Estimated by a model fitted to DFT

surrogate HSE06 predicts that a nearest-neighbor Br_O–Sr_Hf pair in monoclinic hafnium(IV) oxide in P2_1/c (remark: shallow levels aren't counted) has a transition level above valence band (+1/-1) of 1.41 eV.